Output of a DFT surrogate for possibly hypothetical materials (not first-principles results)

ML-DD-r2SCANH with spin-orbit coupling gives Dy₅Si₂BO₁₃ in P2₁/m, #11 (remark: 4f levels left out) an estimated electronic band gap of 7.9 eV.
ML-HSE06+SOC gives an InAlP (62.5% In)/In₀.₁₈₇₅Ga₀.₈₁₂₅As₀.₃₁₂₅P₀.₆₈₇₅ heterostructure, (001) orientation, at the in-plane lattice constant of In₀.₂₅Ga₀.₇₅As (remark: this method failed a lab check) a conduction band offset Ec(In₀.₁₈₇₅Ga₀.₈₁₂₅As₀.₃₁₂₅P₀.₆₈₇₅) − Ec(In₀.₆₂₅Al₀.₃₇₅P) of -0.3 eV.
ML-HSE06 predicts that the Sn_{In} defect in ZnIn₂O₄ in Fd3̄m, #227 (remark: further charges may be stable) has an E(+1/0) - E_VBM of 2.9 eV.
ML-r2SCAN+rVV10 predicts that amorphous Si62La34Ti4 oxide (remark: a learned potential made the glass) has an elastic modulus (E) of 72 GPa.
ML-r2SCAN+rVV10 with HSE06 band edges gives substitutional vanadium on the Pd site in PdGeS₃ in C2/m, #12 (at the chemical potential limit most favorable to the defect) (remark: further charges may be stable) an E_form (EF at midgap) of 1.1 eV.
ML-r2SCAN with HSE06 band edges gives the O_{P} defect in AlGeP in P3m1, #156 (remark: further charges may be stable) an acceptor ionization energy (0/-1) of 0.5 eV.
ML-r2SCAN gives Ti₂CoBe in Fm3̄m, #225 a bulk modulus B of 143 GPa.
ML-r2SCAN+U predicts that the (100) NiPtHfO₆ surface in P4₂nm, #102 has an IP of 6.9 eV.
ML-r2SCAN predicts that SrP₂O₆ in P2₁/c, #14 has a clamped-ion permittivity ε∞ computed with the r2SCAN functional of 2.5.
ML-r2SCAN+rVV10 predicts that CaSnGe₂Se₄ in P1, #1 (temp. 300 K) has a lattice thermal conductivity κ_pure of isotopically pure material of 1.2 W/m-K.
ML-HSE06 predicts that K₂Ti₃O₆(O₂) in Cmcm, #63 (remark: without LO-TO splitting) has a highest Γ-point phonon frequency of 1021 1/cm.
ML-r2SCAN gives YP₃N₆ in Fdd2, #43 (temperature: 300) an average lattice thermal conductivity κL at room temperature without isotope scattering (Boltzmann transport equation, r2SCAN) of 10 W/m-K.